crystal & method & remark & result \\
\hline
CdSSe (Se content 56.25%)/In$_{0.9375}$Al$_{0.0625}$As$_{0.5}$Sb$_{0.5}$ heterojunction on GaSb(110) & ML-HSE06+SOC & this method failed a lab check & conduction band offset of In$_{0.9375}$Al$_{0.0625}$As$_{0.5}$Sb$_{0.5}$ with respect to CdS$_{0.4375}$Se$_{0.5625}$ 0.17 eV \\
GaAs0.625P0.375/GaP on GaAs(001) & ML-HSE06+SOC & this method failed a lab check & conduction band offset of GaP with respect to GaAs$_{0.625}$P$_{0.375}$ -0.19 eV \\
In0.75Ga0.25As/Al0.0625Ga0.9375As0.1875Sb0.8125 on AlP(001) & ML-HSE06+SOC & this method failed a lab check & conduction band offset of Al$_{0.0625}$Ga$_{0.9375}$As$_{0.1875}$Sb$_{0.8125}$ with respect to In$_{0.75}$Ga$_{0.25}$As 0.46 eV \\
GaAsSb (Sb content 50%)/GaAs heterojunction on GaAs(001) & ML-HSE06+SOC & this method failed a lab check & conduction band offset of GaAs with respect to GaAs$_{0.5}$Sb$_{0.5}$ -0.19 eV \\
ZnSTe (Te content 68.75%)/InAlAs (In content 31.25%) heterojunction on GaAs(001) & ML-HSE06+SOC & this method failed a lab check & conduction band offset of In$_{0.3125}$Al$_{0.6875}$As with respect to ZnS$_{0.3125}$Te$_{0.6875}$ -0.14 eV \\
Zn0.375Mg0.625Se/InP on InP(110) & ML-HSE06+SOC & this method failed a lab check & conduction band offset of InP with respect to Zn$_{0.375}$Mg$_{0.625}$Se -0.51 eV \\
GaAsSb (Sb content 81.25%)/InAlAs (In content 93.75%) heterojunction on GaAs$_{0.25}$Sb$_{0.75}$(001) & ML-HSE06+SOC & this method failed a lab check & conduction band offset of In$_{0.9375}$Al$_{0.0625}$As with respect to GaAs$_{0.1875}$Sb$_{0.8125}$ -0.67 eV \\
InAs/In0.125Ga0.875As0.75Sb0.25 on GaAs(001) & ML-HSE06+SOC & this method failed a lab check & conduction band offset of In$_{0.125}$Ga$_{0.875}$As$_{0.75}$Sb$_{0.25}$ with respect to InAs 0.53 eV \\